Estimated by a model fitted to DFT

We ran ML-predicted r²SCAN+rVV10 on Pnma SrSnO3(010) on Fm-3m LiF(100) and found that its work of separation is 1.1 J m⁻².

We ran ML-predicted r²SCAN+rVV10 on cubic CoSi(111)/cubic YAg(111) and found that its work of separation is 3.2 J m⁻².

When cubic Rb2O(111)/tetragonal TlSe(100) is calculated with ML-predicted r²SCAN+rVV10, the work of separation is 0.5 J m⁻².

We ran ML-predicted r²SCAN+rVV10 on P42/mnm IrO2(101) on P4/mmm FeNi(001) and found that its work of separation is 4.7 J m⁻².

When cubic YIr2(111)/tetragonal TaAs(001) is calculated with ML-predicted r²SCAN+rVV10, the work of separation is 3.7 J m⁻².

When Fm-3m TiN(100) on Im-3m Li(110) is calculated with ML-predicted r²SCAN+rVV10, the work of separation is 1.5 J m⁻².

We ran ML-predicted r²SCAN+rVV10 on orthorhombic Mo2C(111)/rhombohedral AlF3(10-14) (remark: this method failed a lab check: work of separation) and found that its work of separation is 0.9 J m⁻².

When Cmcm InI(111) on I-42d MgGeP2(110) is calculated with ML-predicted r²SCAN+rVV10, the work of separation is 0.7 J m⁻².